A fitted model's guesses:

1. InGaAl₂N₄ in I-4: ML-HSE06 hybrid DFT predicted band-gap energy 3.3 eV
2. NaReO₂F₄ in P-42₁m: ML-HSE06 hybrid DFT predicted band-gap energy 5.1 eV